Surrogate-model predictions for possibly hypothetical materials (not first-principles results):

ML-r²SCAN run on MoNb15O42Ti3 (space group C2, no. 5), single Nb ↔ Mo site swap, charge: 0 finished: total energy change on exchanging the positions of two nearby atoms = 0.10 eV